Estimated by a model fitted to DFT

Within ML-estimated HSE06, a Te_C substitution paired with a N_i interstitial in 4H-SiC is found to have a complex binding energy with E_F at the conduction band's bottom of 0.42 eV. A nearest-neighbor pair of Sb at a Si site and P at a Si site in low quartz (SiO2) was studied in ML-HSE06, where its Fermi-level-dependent binding energy at mid-gap equals 0.18 eV. The nearest-neighbour pair of Ca occupying one Zn site and Ga at a site normally held by Zn in wurtzite ZnO was studied in estimated HSE06, where its binding energy with the Fermi level at mid-gap equals 0.05 eV. The S_O-Zr_Ti pair in anatase TiO2 (space group I41/amd) was studied in ML-predicted HSE06, where its binding energy (positive if they attract) (Fermi level at the conduction band's bottom) equals -0.21 eV. C replacing a W atom next to a Mg_W substitution in 2H-WSe2 (space group P63/mmc) was studied in surrogate HSE06, where its neutral complex dissociation energy equals 1.11 eV. A single Sn atom replacing Al as a nearest neighbour of the Sr-on-Al substitution in B3 AlAs was studied in ML-HSE06, where its binding energy for E_F pinned at mid-gap equals 0.31 eV. Li on Hf's site next to interstitial Fe in HfO2 (space group Pca21) was studied in surrogate HSE06, where its binding energy (positive if they attract) (Li_Hf(-3) + Fe_i(+2) → Li_Hf–Fe_i(-1)) equals 2.5 eV. The Si vacancy next to an extra K atom between lattice sites in orthorhombic Si2N2O was studied in ML-HSE06, where its fixed-charge binding energy for v_Si(-4) + K_i(+1) → v_Si–K_i(-3) equals 4.92 eV. Within ML-estimated HSE06, substitutional Li on the Ga sublattice next to interstitial N in zinc-blende GaSb (space group F-43m) is found to have a binding energy for Li_Ga(-2) + N_i(+1) → Li_Ga–N_i(-1) of 0.92 eV. Within surrogate HSE06, B on the Sn site next to Ge on the Sn site in α-SnO (space group P4/nmm) is found to have a complex binding energy with E_F at the conduction band's bottom of 0 eV. Within ML-estimated HSE06, substitutional Ge on the Zr site and interstitial Cu on neighbouring sites in monoclinic ZrO2 is found to have a binding energy (positive if they attract) (Fermi level at the host's own trapped hole's level) of 0.19 eV. Al on Ga's site next to F on As's site in zinc-blende GaAs was studied in ML-predicted HSE06, where its defect-pair binding energy for Al_Ga(0) + F_As(+2) → Al_Ga–F_As(+2) equals 0.35 eV. A nearest-neighbor pair of an extra, interstitial Cu atom and an Al atom occupying a C site in cubic diamond (C) was studied in ML-HSE06, where its binding energy (positive if they attract) (Al_C(0) + Cu_i(+1) → Al_C–Cu_i(+1)) equals 1.22 eV. Within ML-predicted HSE06, the Y_Ga substitutional defect paired with interstitial Cu at nearest-neighbour distance in β-Ga2O3 is found to have a reaction energy gain for Y_Ga(0) + Cu_i(-1) → Y_Ga–Cu_i(-1) of 0.39 eV. Within ML-predicted HSE06, the Si_Ge-Sr_Ge pair in rutile GeO2 (space group P42/mnm) is found to have a reaction energy gain for Si_Ge(0) + Sr_Ge(+2) → Si_Ge–Sr_Ge(+2) of 0.47 eV. The nearest-neighbour pair of the Pd-on-Si substitution and a single La atom replacing Si in diamond cubic Si was studied in ML-HSE06, where its E_B (neutral) equals 1.4 eV.